1. C6H6Cl2HgN2O (No. 2): ML-r2SCAN+rVV10 elastic constant (C13) 13 GPa
2. Na4Zn(SCN)6 (No. 163): ML-r²SCAN elastic constant (C13) 11 GPa
3. La2Cu2SbGe (No. 187): ML-r²SCAN elastic constant (C13) 50 GPa
4. Cu3Ce6O11 (P-3m1): ML-r²SCAN elastic constant (C13) 88 GPa
5. LaZn4Ag2 (No. 139): ML-r²SCAN elastic constant (C13) 53 GPa
6. C14H14CdN8O2 (No. 14): ML-r2SCAN+rVV10 elastic constant (C13) 14 GPa
7. CaTe3Cu2 (No. 65): ML-r²SCAN elastic constant (C13) 30 GPa
8. Si2NiOsPd3Pt7 (No. 99): ML-r²SCAN elastic constant (C13) 195 GPa
9. Mo4P3Te2 (No. 166): ML-r²SCAN elastic constant (C13) 40 GPa
10. TiRuIn (P63/mmc): ML-r²SCAN elastic constant (C13) 96 GPa
11. BaCu(SiO3)F2 (No. 176): ML-r²SCAN elastic constant (C13) 48 GPa
12. Ca3Rh2Pd (No. 65): ML-r²SCAN elastic constant (C13) 54 GPa
13. FeIn5 (No. 51): ML-r²SCAN elastic constant (C13) 39 GPa
14. AgIrS4 (No. 10): ML-r2SCAN+rVV10 elastic constant (C13) 28 GPa
15. Ca2Zn6SiC (No. 166): ML-r²SCAN elastic constant (C13) 43 GPa
16. Sc2AsTe2 (No. 166): ML-r2SCAN+rVV10 elastic constant (C13) 21 GPa
17. Ca12MgAl32Rh3 (No. 15): ML-r²SCAN elastic constant (C13) 36 GPa
18. Ra2Pd3AgSb4 (No. 115): ML-r2SCAN+rVV10 elastic constant (C13) 58 GPa
19. LaTi4Co5 (No. 44): ML-r²SCAN elastic constant (C13) 83 GPa
20. Hf2Sc10ZnB10C2 (No. 55): ML-r²SCAN elastic constant (C13) 66 GPa
21. Sc3C4 (P4/mnc): ML-r²SCAN elastic constant (C13) 71 GPa
22. Al5Fe15Ge3Au (No. 67): ML-r²SCAN elastic constant (C13) 99 GPa
23. Na2NiPdF6 (No. 2): ML-r2SCAN+U elastic constant (C13) 48 GPa
24. CuLiS3 (No. 51): ML-r2SCAN+rVV10 elastic constant (C13) 30 GPa